Rough figures, taken from calculations and perturbed at random

monoclinic HfO2 (P21/c), W on Hf's site next to Zr on Hf's site / approximate HSE / binding energy Eb (neutral defects, > 0 is attractive) 0.17 eV